According to ML-r2SCAN+rVV10, ML α-In2Se3 (octahedral In down) in contact with TiC(100) has an unrelaxed interfacial cleavage energy of 0.57 J/m^2.
According to ML-r2SCAN+rVV10, ScAlIn2Sn2O8 in P21/m has a valence-band hole effective mass of 1.38 m₀.
According to ML-PBEsol+U, MnFeZr2O6 in P1 has an ε_inf of 5.01.
At the ML-r2SCANh level, LaPaS4 in R-3m (remark: without LO-TO splitting) shows a maximum zone-center phonon frequency (no LO-TO splitting) of 317 cm-1.
According to ML-r2SCAN+rVV10 with HSE06 band edges, the LaScO3(010) (orthorhombic perovskite type)/Rh(001) interface has a Schottky barrier height for electrons of 3.37 eV.
According to ML-RPBE, the (11-20) surface of Ti12BeCr3B17 in R32 has a Cl adsorption energy (RPBE) of -2.23 eV.
According to ML-r2SCAN, Pd2NbS4 in Imma has a plasma frequency of 2.32 eV.
According to ML-r2SCAN+D3, amorphous Se56As25Sb19 (remark: a learned potential made the glass) has a ΔE_form of -0.08 eV atom⁻¹.